Estimates for ideal, clean interfaces

Fm-3m NbN(100) grown on P-6m2 ZrTe(10-11) was studied in ML-predicted r²SCAN+rVV10, where its work per unit area to separate the interface into two free surfaces equals 1.96 J/m^2.
Fddd TiGe2(001) grown on P-3m1 BaMg2Sb2(0001) was studied in ML-predicted r²SCAN+rVV10 (remark: this method failed a lab check: work of separation), where its work per unit area to separate the interface into two free surfaces equals 1.48 J/m^2.
Within ML-predicted r²SCAN+rVV10, Pm-3m YbIn(100) grown on R-3m Bi(0001) is found to have a work per unit area to separate the interface into two free surfaces of 1.24 J/m^2.
P-3c1 Mg4Nb2O9(0001) on R-3m Sb2Te3(0001) was studied in ML-predicted r²SCAN+rVV10, where its work per unit area to separate the interface into two free surfaces equals 0.49 J/m^2.
Within ML-predicted r²SCAN+rVV10, I4/mmm MoSi2(001) grown on Fm-3m Li3Sb(100) (remark: this method failed a lab check: work of separation) is found to have a work per unit area to separate the interface into two free surfaces of 1.59 J/m^2.
Within ML-predicted r²SCAN+rVV10, I4/mmm Sr4P2O(001) on P63mc AlN(10-10) is found to have a work per unit area to separate the interface into two free surfaces of 2.07 J/m^2.
P-62m Pd2Si(11-21) on Fm-3m Pb(100) was studied in ML-predicted r²SCAN+rVV10, where its work per unit area to separate the interface into two free surfaces equals 1.54 J/m^2.
Within ML-predicted r²SCAN+rVV10, Ama2 Sr2SnS4(100) grown on P212121 ZnO2H2(001) is found to have a work per unit area to separate the interface into two free surfaces of 0.72 J/m^2.
Within ML-predicted r²SCAN+rVV10, Pm-3m HoHg(110) on P63/mmc Zn(10-10) is found to have a work per unit area to separate the interface into two free surfaces of 1.92 J/m^2.
C2/m In2Ge2O7(110) on Fm-3m TbN(100) was studied in ML-predicted r²SCAN+rVV10, where its work per unit area to separate the interface into two free surfaces equals 1.83 J/m^2.
Within ML-predicted r²SCAN+rVV10, Pm-3m HoHg(110) grown on P6/mmm YB2(10-11) is found to have a work per unit area to separate the interface into two free surfaces of 2.24 J/m^2.
I4/mcm Ni2B(101) on I4/m Ga2Te5(100) was studied in ML-predicted r²SCAN+rVV10 (remark: this method failed a lab check: work of separation), where its work per unit area to separate the interface into two free surfaces equals 1.8 J/m^2.
P6222 NbGe2(0001) grown on R-3c Al2O3(0001) was studied in ML-predicted r²SCAN+rVV10 (remark: this method failed a lab check: work of separation), where its work per unit area to separate the interface into two free surfaces equals 1.44 J/m^2.
Within ML-predicted r²SCAN+rVV10, Fm-3m Au(111) grown on Fd-3m LaRh2(111) is found to have a work per unit area to separate the interface into two free surfaces of 2.76 J/m^2.
Pm-3m MgAg(111) grown on R-3c Al2O3(0001) was studied in ML-predicted r²SCAN+rVV10 (remark: this method failed a lab check: work of separation), where its work per unit area to separate the interface into two free surfaces equals 2.49 J/m^2.
P63mc CuI(10-10) grown on Fm-3m Cs2ZrCl6(111) was studied in ML-predicted r²SCAN+rVV10, where its work per unit area to separate the interface into two free surfaces equals 0.17 J/m^2.